Surrogate-model predictions

Formula; Functional; Remark; Result
film of cubic LaPd3(111) on delafossite PtCoO2(0001); estimated r²SCAN+rVV10; -; work of separation per unit area 4.42 J m-2
Pm-3m SrMg(110) on Pnnm CaCl2(110); estimated r²SCAN+rVV10; this method failed a lab check: work of separation; work of separation per unit area 0.44 J m-2
Cmcm YSi(001) on Pnma LaGaO3(100); estimated r²SCAN+rVV10; this method failed a lab check: work of separation; work of separation per unit area 1.48 J m-2
Pbcn CaB2O4(001) on P4mm PbTiO3(100); estimated r²SCAN+rVV10; -; work of separation per unit area 1.15 J m-2
film of cubic RuAl(110) on tetragonal SrNb4O6(001); estimated r²SCAN+rVV10; -; work of separation per unit area 1.67 J m-2
Im-3m Nb(110) on P4/nmm BiOCl(001); estimated r²SCAN+rVV10; this method failed a lab check: work of separation; work of separation per unit area 0.92 J m-2
film of L12 Ni3Si(110) on CsCl-type PrHg(110); estimated r²SCAN+rVV10; -; work of separation per unit area 3.24 J m-2
film of rhombohedral MgAl2Se4(0001) on hexagonal MgTe(10-10); estimated r²SCAN+rVV10; -; work of separation per unit area 0.16 J m-2
Be(0001)/O-terminated delafossite-type PtCoO2(01−11) stack; estimated r²SCAN+rVV10; this method has passed no lab check, and failed one on pairs that react; interface separation energy 3.43 J m-2
Mo(110)/scheelite-type HfGeO4(112) stack; estimated r²SCAN+rVV10; this method failed a lab check: a work of adhesion's change between two substrates; interface separation energy 2.75 J m-2
film of bcc Cs(100) on hexagonal NdGa2(10-12); estimated r²SCAN+rVV10; -; work of separation per unit area 0.87 J m-2
I4/mmm Ca4P2O(001) on Pna21 CdP2(010); estimated r²SCAN+rVV10; -; work of separation per unit area 0.86 J m-2
P-421c Pd4S(110) on P63/mmc V2AlC(0001); estimated r²SCAN+rVV10; -; work of separation per unit area 4.94 J m-2
film of hexagonal Sr(10-10) on C40 TaGe2(10-11); estimated r²SCAN+rVV10; -; work of separation per unit area 2.18 J m-2
film of hexagonal NiSb(10-11) on orthorhombic YSi(010); estimated r²SCAN+rVV10; -; work of separation per unit area 3.13 J m-2
P63/mcm Hf5Ge3(10-11) on P63/mmc Co(10-10); estimated r²SCAN+rVV10; -; work of separation per unit area 4 J m-2